Surrogate-model predictions

hafnia [#14], vanadium diffusing interstitially, monoclinic, 2+ charge state by surrogate r2SCAN => migration barrier 2.89 eV